Output of a DFT surrogate for known or invented materials (not calculations):

Within ML-r2SCAN, K₂Cd₂O₃(10-2) in P2₁/c is found to have an ionisation energy of 3.44 eV.

Zn₃In₂AlAs₃Te₃(011) in Pmm2 was studied in ML-r2SCAN+rVV10, where its specific surface energy equals 0.62 J/m².

Within ML-r2SCAN+rVV10 with HSE06 band edges, the Cu₃Au(111)–single-layer arsenene interface (remark: this method failed a lab check) is found to have an electron injection barrier of 0.66 eV.

La₄Bi₂AsS in P2/m was studied in ML-r2SCAN+rVV10, where its compression modulus equals 64 GPa.

Within ML-r2SCAN+rVV10 with HSE06 band edges, MoP(10-11) on a KZnF₃(100) substrate (remark: this method failed a lab check) is found to have an electron injection barrier of 2.53 eV.

Pb₆GeO₈(11-20) in P6₃mc (from the bulk band edges) was studied in ML-r2SCAN, where its ionisation energy equals 5.27 eV.

Y2Lu2Ta2O11 in Amm2 was studied in ML-HSE06, where its estimated bandgap energy equals 5.00 eV.

Rb₂Cl(11-24) in P6₃/mmc was studied in ML-r2SCAN, where its specific surface energy equals 0.09 J/m².

TaNi₂ in contact with AlGaAs₂(001) was studied in ML-r2SCAN, where its interface energy E_int equals 1.10 J/m².

Within ML-r2SCAN, an isolated Al solute atom in Mg (magnesium) in P6/mmm is found to have an impurity solution energy relative to its pure element of -0.06 eV.

Within ML-r2SCAN+D3, a-As-Te-Si-Sb (38 at.% Te, 17 at.% Si and 7 at.% Sb, balance As) (remark: a learned potential made the glass) is found to have an estimated band gap excluding tail states of 1.21 eV.

Zr₂Al₃Si in P6₃/mmc was studied in ML-PBEsol, where its compression modulus equals 124 GPa.

BeAlSbTe in P-1 was studied in ML-HSEsol, where its formation energy per atom equals -0.30 eV per atom.

Y₉Hf₅Si₂C₂S₆N₃ in R-3m was studied in ML-r2SCAN, where its compression modulus equals 126 GPa.

The O self-interstitial in Pb₄ScTa₃O₁₃ in R3m was studied in ML-DD-RSH-CAM (remark: further charges may be stable), where its (0/+1) defect level above the top of the valence band equals 1.22 eV.

Within ML-r2SCAN+rVV10, Cs₁₂Ag₅PaCuV₅Te₂₄(001) in P1 is found to have a specific surface energy of 0.21 J/m².

the interface of PbZrO₃ with BaₓSr₁₋ₓZrO₃ (x = 0.5), strained to K₀.₅Ag₀.₅TaO₃ (001) was studied in an ML model of a dielectric-dependent hybrid with spin–orbit coupling (remark: this method failed a lab check), where its electron barrier from the first layer into the second layer equals 1.05 eV.

Within ML-r2SCAN, the (131) surface of SrY4S6 in Cmcm is found to have a specific surface energy of 0.73 J/m².

Within ML-r2SCAN+rVV10, Rb₂BeSnTe₄ in Fddd is found to have a modulus of elasticity in shear of 7.0 GPa.

amorphous magnesium hafnium lutetium zirconium oxide (Mg₀.₅Hf₀.₂Lu₀.₁₉Zr₀.₁₁O₁.₄₀₅) was studied in ML-r2SCAN with HSE06's shift (remark: a learned potential made the glass; this method failed a lab check), where its estimated E_g (Tauc) equals 5.34 eV.

Within ML-r2SCAN, Cu5AlP2 in Pbam is found to have a Drude plasma energy ħΩ_p of 4.02 eV.

Y₂Ni₃IrGa₄ in P-4m2 was studied in ML-r2SCAN, where its Drude plasma energy ħΩ_p equals 4.34 eV.

Mg₂ScN₂H in R3m was studied in ML-HSE06, where its estimated bandgap energy equals 2.86 eV.

Within ML-r2SCAN+rVV10, HfNi₆InGa₆ in P-3m1 is found to have a compression modulus of 149 GPa.

Within ML-r2SCAN+U+rVV10, the (100) surface of LiTaO4 in Pnma is found to have a specific surface energy of 0.59 J/m².

Within ML-r2SCAN, BiF₃ (bismuth trifluoride) in Pm-3n is found to have a r2SCAN-calculated ε_inf of 3.39.

NbRhPt₄ in C2/m was studied in ML-revTPSS, where its estimated bandgap energy equals 0.00 eV.

Within ML-r2SCAN, K in contact with ZnS(001) is found to have an interface energy E_int of -1.68 J/m².

an Os₃Ni/Al₂O₃ gate stack was studied in ML-r2SCAN (remark: a learned potential made the glass; this method failed a lab check), where its effective work function equals 4.56 eV.

Within ML-r2SCAN, a-S-Sb-Se-Te (26 at.% Sb, 24 at.% Se and 20 at.% Te, balance S) (remark: a learned potential made the glass) is found to have a zero-frequency dielectric constant of 25.4.

A Zr dopant on an Al site in AlPoI in Pnma was studied in an ML model of the study of a defect (r2SCAN+rVV10, against HSE06's band edges, with one trapped carrier's self-interaction removed) (remark: further charges may be stable), where its E_form (mid-gap Fermi level, growth conditions favoring the defect) equals 1.80 eV.

Mg₅P₃Si(10-12) in P6₃/mcm was studied in ML-r2SCAN, where its electron work function equals 3.69 eV.